Estimates for ideal, clean interfaces

Compound & Theory & Remark & Work of separation [J/m²] \\
\hline
Pt(111) coating on VSi-terminated A15-type V$_{3}$Si(001) & ML-estimated r2SCAN+rVV10 & this method has passed no lab check, and failed one on pairs that react & 5.39 \\
fcc Pt(100) covered by cubic ZrIr$_{3}$(111) & ML-estimated r2SCAN+rVV10 & - & 4.88 \\
cubic Rb$_{2}$O(111) covered by cubic CsCl(110) & ML-estimated r2SCAN+rVV10 & - & 0.25 \\
bcc Li(110) covered by orthorhombic YGe$_{3}$(010) & ML-estimated r2SCAN+rVV10 & - & 2.28 \\